Crystal	Space group	Case	Functional	Remark	Result
(101̄4)-oriented RbYTe₂ surface	R3̄m, rhombohedral	-	ML-r²SCAN	-	ionization potential 4.63 eV
NaAl₃SnSb₂	Ama2, orthorhombic	-	ML-r²SCAN	-	bulk modulus B 40.3 GPa
monolayer WS2 on Cr(110)	-	-	ML-r2SCAN+rVV10	-	energy per unit area to separate the interface into unrelaxed slabs 1.73 J m⁻²
zirconium(IV) oxide (ZrO₂)	P2₁/c, monoclinic	Al-on-Zr substitution (Al_Zr), in the growth limit that most favours this defect	ML-r2SCAN with HSE06 band edges	further charges may be stable	formation energy ΔEf with the Fermi level at the center of the bandgap 1.30 eV
RbKAgBi	Amm2	interstitial H	an ML model of the study of a defect (r2SCAN+rVV10, against HSE06's band edges)	further charges may be stable	formation energy of the defect with the Fermi level at mid-gap, under growth conditions that favour it 1.37 eV
Nd2O3	R-3	(10-11) surface, from the bulk band edges	ML-r2SCAN+U	4f levels left out	ionization potential 5.27 eV
Ga2TaPO8	Cmmm	-	ML-r²SCAN	without LO-TO splitting	highest Γ-point phonon frequency 920 cm-1
Y₈Sc₈W₇SeO₄₈	P1, triclinic	-	ML-r²SCAN	-	shear modulus 75 GPa
MoNSeO7	P-1	Mo migration by the vacancy mechanism, charge: 1, path: the easiest	ML-r2SCAN on a learned potential's paths	-	Em 2.20 eV
Sb₃AsSe₆	P4̄, tetragonal	-	ML-r2SCAN and r2SCAN+rVV10	-	static dielectric constant 29.3
Zn2SnSiP4	I-4	Sn vacancy, in the growth that favours it most	ML-r2SCAN with HSE06 band edges	further charges may be stable	formation energy ΔEf with the Fermi level at the center of the bandgap 2.74 eV
dibismuth trimolybdenum dodecaoxide (Bi₂Mo₃O₁₂)	Pbcn, orthorhombic	(010) surface plane, from the bulk band edges	ML-r²SCAN	-	ionization potential 8.44 eV
non-crystalline Hf0.73Si0.27O1.15N0.567	-	-	ML-r²SCAN	a learned potential made the glass	low-frequency dielectric constant 17.4
ScHfCoGe₂	C2/m, monoclinic	-	ML-r²SCAN	-	unscreened plasma frequency 2.13 eV
(110)-oriented LiBaMgScSiN₄ surface	P4₂, tetragonal	-	ML-r2SCAN+rVV10	-	E_surf 1.29 J m⁻²
Na₃Sm₃Se₄S₂	R3̄m, rhombohedral	-	ML-r2SCAN+rVV10	-	E_form -2.02 eV/atom